Predictions of a model fitted to DFT (not first-principles results):

Calculations on the La<sub>0.5</sub>Y<sub>0.5</sub>ScO<sub>3</sub>/AgTa<sub>0.5</sub>Sb<sub>0.5</sub>O<sub>3</sub> interface, (001) orientation, at the in-plane lattice constant of LSAT with an ML model of a dielectric-dependent hybrid with spin–orbit coupling (remark: this method failed a lab check) yield a valence band offset E<sub>v</sub>(La<sub>0.5</sub>Y<sub>0.5</sub>ScO<sub>3</sub>) − E<sub>v</sub>(AgTa<sub>0.5</sub>Sb<sub>0.5</sub>O<sub>3</sub>) of -0.34 eV.
Calculations on La0.5Bi0.5Al0.25Sc0.75O3/LaScO3 on PrScO3(001) with an ML model of a dielectric-dependent hybrid with spin–orbit coupling (remark: this method failed a lab check) yield a valence band offset E<sub>v</sub>(La<sub>0.5</sub>Bi<sub>0.5</sub>Al<sub>0.25</sub>Sc<sub>0.75</sub>O<sub>3</sub>) − E<sub>v</sub>(LaScO<sub>3</sub>) of 0.72 eV.
Calculations on La0.5Y0.5InO3/CaSnO3 on KTaO3(001) with an ML model of a dielectric-dependent hybrid with spin–orbit coupling (remark: this method failed a lab check) yield a valence band offset E<sub>v</sub>(La<sub>0.5</sub>Y<sub>0.5</sub>InO<sub>3</sub>) − E<sub>v</sub>(CaSnO<sub>3</sub>) of 0.96 eV.
Calculations on the PbZrO<sub>3</sub>/Ba<sub>0.5</sub>Sr<sub>0.5</sub>TiO<sub>3</sub> interface, (001) orientation, at the in-plane lattice constant of SrTiO<sub>3</sub> with an ML model of a dielectric-dependent hybrid with spin–orbit coupling (remark: this method failed a lab check) yield a valence band offset E<sub>v</sub>(PbZrO<sub>3</sub>) − E<sub>v</sub>(Ba<sub>0.5</sub>Sr<sub>0.5</sub>TiO<sub>3</sub>) of 0.67 eV.
With an ML model of a dielectric-dependent hybrid with spin–orbit coupling, we obtain for the K<sub>0.5</sub>Na<sub>0.5</sub>SbO<sub>3</sub>/Sr<sub>0.5</sub>Ca<sub>0.5</sub>ZrO<sub>3</sub> interface, (001) orientation, at the in-plane lattice constant of AgTaO<sub>3</sub> (remark: this method failed a lab check) a valence band offset E<sub>v</sub>(K<sub>0.5</sub>Na<sub>0.5</sub>SbO<sub>3</sub>) − E<sub>v</sub>(Sr<sub>0.5</sub>Ca<sub>0.5</sub>ZrO<sub>3</sub>) of -0.29 eV.
Calculations on the β-Al<sub>0.25</sub>In<sub>0.25</sub>Ga<sub>1.5</sub>O<sub>3</sub>/β-Al<sub>1.25</sub>In<sub>0.5</sub>Ga<sub>0.25</sub>O<sub>3</sub> interface, (010) orientation, at the in-plane lattice constant of β-Ga<sub>2</sub>O<sub>3</sub> with an ML model of a dielectric-dependent hybrid with spin–orbit coupling (remark: this method failed a lab check) yield a valence band offset E<sub>v</sub>(β-Al<sub>0.25</sub>In<sub>0.25</sub>Ga<sub>1.5</sub>O<sub>3</sub>) − E<sub>v</sub>(β-Al<sub>1.25</sub>In<sub>0.5</sub>Ga<sub>0.25</sub>O<sub>3</sub>) of 0.16 eV.
With an ML model of a dielectric-dependent hybrid with spin–orbit coupling, we obtain for the NaTa<sub>0.75</sub>Nb<sub>0.25</sub>O<sub>3</sub>/KNbO<sub>3</sub> interface, (001) orientation, at the in-plane lattice constant of SrTiO<sub>3</sub> (remark: this method failed a lab check) a valence band offset E<sub>v</sub>(NaTa<sub>0.75</sub>Nb<sub>0.25</sub>O<sub>3</sub>) − E<sub>v</sub>(KNbO<sub>3</sub>) of -0.23 eV.
Calculations on the Sr<sub>0.5</sub>Ca<sub>0.5</sub>TiO<sub>3</sub>/Na<sub>0.5</sub>Ag<sub>0.5</sub>TaO<sub>3</sub> interface, (001) orientation, at the in-plane lattice constant of PbHfO<sub>3</sub> with an ML model of a dielectric-dependent hybrid with spin–orbit coupling (remark: this method failed a lab check) yield a valence band offset E<sub>v</sub>(Sr<sub>0.5</sub>Ca<sub>0.5</sub>TiO<sub>3</sub>) − E<sub>v</sub>(Na<sub>0.5</sub>Ag<sub>0.5</sub>TaO<sub>3</sub>) of -0.01 eV.
With an ML model of a dielectric-dependent hybrid with spin–orbit coupling, we obtain for the Sr<sub>0.5</sub>Ca<sub>0.5</sub>SnO<sub>3</sub>/KNbO<sub>3</sub> interface, (001) orientation, at the in-plane lattice constant of Ba<sub>0.5</sub>Pb<sub>0.5</sub>Sn<sub>0.5</sub>Ti<sub>0.5</sub>O<sub>3</sub> (remark: this method failed a lab check) a valence band offset E<sub>v</sub>(Sr<sub>0.5</sub>Ca<sub>0.5</sub>SnO<sub>3</sub>) − E<sub>v</sub>(KNbO<sub>3</sub>) of -0.79 eV.
With an ML model of a dielectric-dependent hybrid with spin–orbit coupling, we obtain for the La<sub>0.5</sub>Bi<sub>0.5</sub>InO<sub>3</sub>/SrHfO<sub>3</sub> interface, (001) orientation, at the in-plane lattice constant of SrTiO<sub>3</sub> (remark: this method failed a lab check) a valence band offset E<sub>v</sub>(La<sub>0.5</sub>Bi<sub>0.5</sub>InO<sub>3</sub>) − E<sub>v</sub>(SrHfO<sub>3</sub>) of 1.22 eV.
Calculations on the β-Al<sub>1.5</sub>In<sub>0.25</sub>Ga<sub>0.25</sub>O<sub>3</sub>/β-Al<sub>0.5</sub>In<sub>0.25</sub>Ga<sub>1.25</sub>O<sub>3</sub> interface, (−201) orientation, at the in-plane lattice constant of β-Al<sub>0.5</sub>Ga<sub>1.5</sub>O<sub>3</sub> with an ML model of a dielectric-dependent hybrid with spin–orbit coupling (remark: this method failed a lab check) yield a valence band offset E<sub>v</sub>(β-Al<sub>1.5</sub>In<sub>0.25</sub>Ga<sub>0.25</sub>O<sub>3</sub>) − E<sub>v</sub>(β-Al<sub>0.5</sub>In<sub>0.25</sub>Ga<sub>1.25</sub>O<sub>3</sub>) of -0.34 eV.
With an ML model of a dielectric-dependent hybrid with spin–orbit coupling, we obtain for the CaHfO<sub>3</sub>/Sr<sub>0.5</sub>Pb<sub>0.5</sub>SnO<sub>3</sub> interface, (001) orientation, at the in-plane lattice constant of PrScO<sub>3</sub> (remark: this method failed a lab check) a valence band offset E<sub>v</sub>(CaHfO<sub>3</sub>) − E<sub>v</sub>(Sr<sub>0.5</sub>Pb<sub>0.5</sub>SnO<sub>3</sub>) of -0.88 eV.
Calculations on the AgNbO<sub>3</sub>/PbTiO<sub>3</sub> interface, (001) orientation, at the in-plane lattice constant of SrZrO<sub>3</sub> with an ML model of a dielectric-dependent hybrid with spin–orbit coupling (remark: this method failed a lab check) yield a valence band offset E<sub>v</sub>(AgNbO<sub>3</sub>) − E<sub>v</sub>(PbTiO<sub>3</sub>) of -0.22 eV.
Calculations on the CaZrO3/LaY0.75Sc0.25O3 heterojunction, pseudomorphic on BiAl0.75Sc0.25O3(001) with an ML model of a dielectric-dependent hybrid with spin–orbit coupling (remark: this method failed a lab check) yield a valence band offset E<sub>v</sub>(CaZrO<sub>3</sub>) − E<sub>v</sub>(LaSc<sub>0.25</sub>Y<sub>0.75</sub>O<sub>3</sub>) of -0.53 eV.
With an ML model of a dielectric-dependent hybrid with spin–orbit coupling, we obtain for La0.5Y0.5ScO3/PbSnO3 on NdScO3(001) (remark: this method failed a lab check) a valence band offset E<sub>v</sub>(La<sub>0.5</sub>Y<sub>0.5</sub>ScO<sub>3</sub>) − E<sub>v</sub>(PbSnO<sub>3</sub>) of -0.59 eV.
With an ML model of a dielectric-dependent hybrid with spin–orbit coupling, we obtain for the β-Al<sub>1.5</sub>In<sub>0.5</sub>O<sub>3</sub>/β-AlGaO<sub>3</sub> interface, (010) orientation, at the in-plane lattice constant of β-Al<sub>0.75</sub>Ga<sub>1.25</sub>O<sub>3</sub> (remark: this method failed a lab check) a valence band offset E<sub>v</sub>(β-Al<sub>1.5</sub>In<sub>0.5</sub>O<sub>3</sub>) − E<sub>v</sub>(β-AlGaO<sub>3</sub>) of -0.21 eV.
Calculations on BaGeO3/AgSbO3 on Ca0.5Pb0.5Zr0.75Ti0.25O3(001) with an ML model of a dielectric-dependent hybrid with spin–orbit coupling (remark: this method failed a lab check) yield a valence band offset E<sub>v</sub>(BaGeO<sub>3</sub>) − E<sub>v</sub>(AgSbO<sub>3</sub>) of -0.41 eV.
With an ML model of a dielectric-dependent hybrid with spin–orbit coupling, we obtain for β-Al0.75Ga1.25O3/β-Al0.75In0.25GaO3 on β-Al1.5In0.5O3(001) (remark: this method failed a lab check) a valence band offset E<sub>v</sub>(β-Al<sub>0.75</sub>Ga<sub>1.25</sub>O<sub>3</sub>) − E<sub>v</sub>(β-Al<sub>0.75</sub>In<sub>0.25</sub>GaO<sub>3</sub>) of -0.01 eV.
With an ML model of a dielectric-dependent hybrid with spin–orbit coupling, we obtain for the NaTaO<sub>3</sub>/KNbO<sub>3</sub> interface, (001) orientation, at the in-plane lattice constant of SrTiO<sub>3</sub> (remark: this method failed a lab check) a valence band offset E<sub>v</sub>(NaTaO<sub>3</sub>) − E<sub>v</sub>(KNbO<sub>3</sub>) of -0.31 eV.
Calculations on the β-Al<sub>0.75</sub>Ga<sub>1.25</sub>O<sub>3</sub>/β-In<sub>0.25</sub>Ga<sub>1.75</sub>O<sub>3</sub> interface, (001) orientation, at the in-plane lattice constant of β-Al<sub>0.5</sub>In<sub>0.5</sub>GaO<sub>3</sub> with an ML model of a dielectric-dependent hybrid with spin–orbit coupling (remark: this method failed a lab check) yield a valence band offset E<sub>v</sub>(β-Al<sub>0.75</sub>Ga<sub>1.25</sub>O<sub>3</sub>) − E<sub>v</sub>(β-In<sub>0.25</sub>Ga<sub>1.75</sub>O<sub>3</sub>) of 0.01 eV.
With an ML model of a dielectric-dependent hybrid with spin–orbit coupling, we obtain for the β-In<sub>0.5</sub>Ga<sub>1.5</sub>O<sub>3</sub>/β-AlIn<sub>0.25</sub>Ga<sub>0.75</sub>O<sub>3</sub> interface, (010) orientation, at the in-plane lattice constant of β-Ga<sub>2</sub>O<sub>3</sub> (remark: this method failed a lab check) a valence band offset E<sub>v</sub>(β-In<sub>0.5</sub>Ga<sub>1.5</sub>O<sub>3</sub>) − E<sub>v</sub>(β-AlIn<sub>0.25</sub>Ga<sub>0.75</sub>O<sub>3</sub>) of 0.11 eV.
With an ML model of a dielectric-dependent hybrid with spin–orbit coupling, we obtain for the La<sub>0.5</sub>Bi<sub>0.5</sub>ScO<sub>3</sub>/PbSn<sub>0.25</sub>Ti<sub>0.75</sub>O<sub>3</sub> interface, (001) orientation, at the in-plane lattice constant of K<sub>0.5</sub>Ag<sub>0.5</sub>TaO<sub>3</sub> (remark: this method failed a lab check) a valence band offset E<sub>v</sub>(La<sub>0.5</sub>Bi<sub>0.5</sub>ScO<sub>3</sub>) − E<sub>v</sub>(PbSn<sub>0.25</sub>Ti<sub>0.75</sub>O<sub>3</sub>) of -0.02 eV.
With an ML model of a dielectric-dependent hybrid with spin–orbit coupling, we obtain for the β-Al<sub>1.25</sub>Ga<sub>0.75</sub>O<sub>3</sub>/β-Al<sub>0.75</sub>In<sub>0.25</sub>GaO<sub>3</sub> interface, (001) orientation, at the in-plane lattice constant of β-Al<sub>1.5</sub>In<sub>0.25</sub>Ga<sub>0.25</sub>O<sub>3</sub> (remark: this method failed a lab check) a valence band offset E<sub>v</sub>(β-Al<sub>1.25</sub>Ga<sub>0.75</sub>O<sub>3</sub>) − E<sub>v</sub>(β-Al<sub>0.75</sub>In<sub>0.25</sub>GaO<sub>3</sub>) of -0.21 eV.
With an ML model of a dielectric-dependent hybrid with spin–orbit coupling, we obtain for the PbHf<sub>0.75</sub>Ti<sub>0.25</sub>O<sub>3</sub>/LaAlO<sub>3</sub> interface, (001) orientation, at the in-plane lattice constant of KTaO<sub>3</sub> (remark: this method failed a lab check) a valence band offset E<sub>v</sub>(PbHf<sub>0.75</sub>Ti<sub>0.25</sub>O<sub>3</sub>) − E<sub>v</sub>(LaAlO<sub>3</sub>) of 0.85 eV.
Calculations on the β-In<sub>0.5</sub>Ga<sub>1.5</sub>O<sub>3</sub>/β-Al<sub>1.5</sub>In<sub>0.25</sub>Ga<sub>0.25</sub>O<sub>3</sub> interface, (010) orientation, at the in-plane lattice constant of β-Al<sub>0.25</sub>Ga<sub>1.75</sub>O<sub>3</sub> with an ML model of a dielectric-dependent hybrid with spin–orbit coupling (remark: this method failed a lab check) yield a valence band offset E<sub>v</sub>(β-In<sub>0.5</sub>Ga<sub>1.5</sub>O<sub>3</sub>) − E<sub>v</sub>(β-Al<sub>1.5</sub>In<sub>0.25</sub>Ga<sub>0.25</sub>O<sub>3</sub>) of 0.25 eV.
Calculations on the β-Al<sub>1.25</sub>In<sub>0.5</sub>Ga<sub>0.25</sub>O<sub>3</sub>/β-Ga<sub>2</sub>O<sub>3</sub> interface, (010) orientation, at the in-plane lattice constant of β-In<sub>0.25</sub>Ga<sub>1.75</sub>O<sub>3</sub> with an ML model of a dielectric-dependent hybrid with spin–orbit coupling (remark: this method failed a lab check) yield a valence band offset E<sub>v</sub>(β-Al<sub>1.25</sub>In<sub>0.5</sub>Ga<sub>0.25</sub>O<sub>3</sub>) − E<sub>v</sub>(β-Ga<sub>2</sub>O<sub>3</sub>) of -0.18 eV.
Calculations on Sr0.5Ca0.5TiO3/Sr0.5Pb0.5TiO3 on PbZrO3(001) with an ML model of a dielectric-dependent hybrid with spin–orbit coupling (remark: this method failed a lab check) yield a valence band offset E<sub>v</sub>(Sr<sub>0.5</sub>Ca<sub>0.5</sub>TiO<sub>3</sub>) − E<sub>v</sub>(Sr<sub>0.5</sub>Pb<sub>0.5</sub>TiO<sub>3</sub>) of -0.48 eV.
With an ML model of a dielectric-dependent hybrid with spin–orbit coupling, we obtain for the Sr<sub>0.5</sub>Pb<sub>0.5</sub>TiO<sub>3</sub>/BiAlO<sub>3</sub> interface, (001) orientation, at the in-plane lattice constant of PbSnO<sub>3</sub> (remark: this method failed a lab check) a valence band offset E<sub>v</sub>(Sr<sub>0.5</sub>Pb<sub>0.5</sub>TiO<sub>3</sub>) − E<sub>v</sub>(BiAlO<sub>3</sub>) of 0.36 eV.
With an ML model of a dielectric-dependent hybrid with spin–orbit coupling, we obtain for the AgNbO<sub>3</sub>/PbSnO<sub>3</sub> interface, (001) orientation, at the in-plane lattice constant of Sr<sub>0.5</sub>Pb<sub>0.5</sub>Zr<sub>0.5</sub>Sn<sub>0.5</sub>O<sub>3</sub> (remark: this method failed a lab check) a valence band offset E<sub>v</sub>(AgNbO<sub>3</sub>) − E<sub>v</sub>(PbSnO<sub>3</sub>) of 0.24 eV.
With an ML model of a dielectric-dependent hybrid with spin–orbit coupling, we obtain for β-Al0.5In0.5GaO3/β-Al0.75Ga1.25O3 on β-Al0.25Ga1.75O3(001) (remark: this method failed a lab check) a valence band offset E<sub>v</sub>(β-Al<sub>0.5</sub>In<sub>0.5</sub>GaO<sub>3</sub>) − E<sub>v</sub>(β-Al<sub>0.75</sub>Ga<sub>1.25</sub>O<sub>3</sub>) of 0.31 eV.
Calculations on the β-Al<sub>0.75</sub>In<sub>0.25</sub>GaO<sub>3</sub>/β-In<sub>0.5</sub>Ga<sub>1.5</sub>O<sub>3</sub> interface, (010) orientation, at the in-plane lattice constant of β-AlGaO<sub>3</sub> with an ML model of a dielectric-dependent hybrid with spin–orbit coupling (remark: this method failed a lab check) yield a valence band offset E<sub>v</sub>(β-Al<sub>0.75</sub>In<sub>0.25</sub>GaO<sub>3</sub>) − E<sub>v</sub>(β-In<sub>0.5</sub>Ga<sub>1.5</sub>O<sub>3</sub>) of -0.05 eV.
Calculations on the KNbO<sub>3</sub>/PbZr<sub>0.25</sub>Ti<sub>0.75</sub>O<sub>3</sub> interface, (001) orientation, at the in-plane lattice constant of BiScO<sub>3</sub> with an ML model of a dielectric-dependent hybrid with spin–orbit coupling (remark: this method failed a lab check) yield a valence band offset E<sub>v</sub>(KNbO<sub>3</sub>) − E<sub>v</sub>(PbZr<sub>0.25</sub>Ti<sub>0.75</sub>O<sub>3</sub>) of -0.70 eV.